# Surrogate-model predictions for known or invented materials (not calculations)

| Formula | Theory | n-type Schottky barrier [eV] |
|---|---|---|
| Rh(001) on PbWO4(101) (scheelite structure) | ML-r2SCAN+rVV10 with HSE06 band edges | 2.18 |
| Sb(0001) on LiCl(110) (rock salt structure) | ML-r2SCAN+rVV10 with HSE06 band edges | 4.32 |